ML estimates:

Task: estimate the ML-DFT (r2SCAN) result for InGa$_2$N$_3$ [Cmc2$_1$].
Answer: second-order elastic constant C$_{13}$ 103 GPa

Task: estimate the ML-DFT (r2SCAN) result for Ba$_3$In$_2$Ge$_7$ [R$\bar{3}$m].
Answer: width of the energy range where the principal components of Re ε differ in sign 0.000 eV

Task: estimate the ML-DFT (r2SCAN) result for KGd$_4$Al$_2$SbO$_{12}$ [P2$_1$].
Answer: binding energy of the hole polaron 385 meV

Task: estimate the ML-r2SCAN shifted to the HSE06 gap result for RbTlSbF$_5$ [Cmcm].
Answer: predicted absorption onset relative to the band gap 0.126 eV

Q: What does ML-DFT (r2SCAN) give for Ir2GaTi2 [I4/mmm]?
A: The N(E$_F$) is 0.660 per eV per atom.

Task: estimate the ML-r2SCAN shifted to the HSE06 gap result for potassium tetrafluoroindate (KInF$_4$) [P4/mmm].
Answer: refractive index n in the crystallographic c direction at λ = 589 nm 1.45

Q: What does ML-DFT (r2SCAN) give for Sr$_2$Fe$_3$Si$_5$ [Ibam]?
A: The density of states at the Fermi level with spin-orbit coupling is 0.401 per eV per atom.

Task: estimate the ML-DFT (r2SCAN) result for CaCuMnSe$_3$ [P2$_1$/m].
Answer: universal anisotropy index A^U 1.42

Q: What does ML-r2SCAN+rVV10 give for Sc$_4$Sb$_2$AsSe [P2/m]?
A: The largest principal plasma frequency is 3.74 eV.

Q: What does ML-r2SCAN with HSE06 band edges give for interstitial H in NiS [P42/m] (in the growth that favours it most) (remark: further charges may be stable)?
A: The energy of formation for net charge +1 with the electron chemical potential at the VBM is 0.18 eV.

Task: estimate the ML-r2SCAN+U result for Sr$_3$Co$_2$InO$_9$ [P4/mmm].
Answer: longitudinal acoustic velocity 6.50 km s⁻¹

Q: What does ML-r2SCAN+rVV10 give for TiAl(101) on VC(110) (rock salt structure)?
A: The interfacial separation is 1.57 angstrom.

Task: estimate the ML-DFT (r2SCAN) result for Ra₂PbCeO₆ [No. 31].
Answer: predicted minimum direct band gap with spin-orbit coupling 2.01 eV

Task: estimate the ML-DFT (r2SCAN) result for SrMg10Zn2 [Fmmm].
Answer: interband part of Im ε(ω) at a photon energy of 1.25 eV 45.4

Q: What does ML-DFT (r2SCAN) give for β-calcium tetraborate?
A: The highest longitudinal piezoelectric charge constant d is 3.6 pC/N.

Q: What does ML-r2SCAN+rVV10 with HSE06 band edges give for a Cd-on-Ag antisite in AgCd$_2$GaTe$_4$ [I$\bar{4}$2m] (in the growth limit that most favours this defect) (remark: further charges may be stable)?
A: The energy of formation for net charge 0 with the electron chemical potential at the VBM is 0.92 eV.

Q: What does ML-hybrid DFT (HSE06) give for La$_6$Sc$_4$AlGaO$_{18}$ [P$\bar{1}$]?
A: The electronic polarizability is 45.4 Å³ per formula unit.

Q: What does ML-DFT (r2SCAN) give for Ba$_2$Zn$_2$In [Cmmm]?
A: The interband part of Im ε(ω) at a photon energy of 1.25 eV is 21.0.

Q: What does ML-r2SCAN+U give for Na$_4$Al$_8$Fe$_3$O$_{19}$ [P$\bar{1}$]?
A: The predicted volume deformation potential of the band gap a$_V$ is 0.06 eV.

Q: What does ML-DFT (r2SCAN) give for Tl$_2$PdSiF$_8$ [P$\bar{1}$]?
A: The F$_{vib}$(200 K) is 27.8 meV atom⁻¹.

Task: estimate the ML-DFT (r2SCAN) result for ScRu2 [P63/mmc].
Answer: magnetic moment per atom 0.000 μB per atom

Task: estimate the ML-r2SCAN shifted to the HSE06 gap + spin-orbit coupling result for NpS$_2$Cl [Pmmn].
Answer: direct optical absorption onset E$_{onset}$ at 1 μm⁻¹ 1.54 eV

Task: estimate the ML-DFT (r2SCAN) result for La$_2$HfCu$_4$In$_3$ [P$\bar{4}$m2].
Answer: B/G 3.13

Q: What does ML-DFT (r2SCAN) give for BaAg$_6$Al$_6$ [R3m]?
A: The wavelength of the dip in R(λ) is 530 nm.

Q: What does ML-r2SCAN+rVV10 give for CaLa$_4$Cr$_3$Te$_8$ [R$\bar{3}$m]?
A: The minimum unscreened plasma energy over polarizations is 1.82 eV.

Task: estimate the ML-DFT (r2SCAN) result for GaP$_2$ [P2$_1$/c].
Answer: Δn 0.181

Task: estimate the ML-DFT (r2SCAN) result for Ti3Pt2Pb3 [P-62m].
Answer: interband part of Im ε(ω) at a photon energy of 5 eV 11.5

Q: What does ML-DFT (r2SCAN) give for ScVCuZn [F$\bar{4}$3m]?
A: The second-order elastic constant C$_{12}$ is 83 GPa.

Task: estimate the ML-DFT (r2SCAN) result for Pd$_7$GaP$_2$ [I4/mmm].
Answer: width of the energy range where the principal components of Re ε differ in sign 0.000 eV

Task: estimate the ML-DFT (r2SCAN) result for MgRh$_3$B$_2$ [P6/mmm].
Answer: largest principal plasma frequency 4.97 eV

Task: estimate the ML-DFT (r2SCAN) result for RbBa$_3$Be$_3$(BO$_3$)$_3$F$_4$ [R3m] (at T = 300 K).
Answer: volumetric specific heat at constant volume 2.13 MJ/(m³ K)

Task: estimate the ML-DFT (r2SCAN) result for ScTi$_2$C [Cmmm].
Answer: second-order elastic constant C$_{66}$ 67.4 GPa